Properties predicted by machine learning for materials that may not exist (not simulated directly):

Calculations on amorphous Ta0.79Si0.21O2.4 with ML-r²SCAN with HSE06's shift (remark: a learned potential made the glass; this method failed a lab check) yield an index of refraction at 633 nm of 1.965.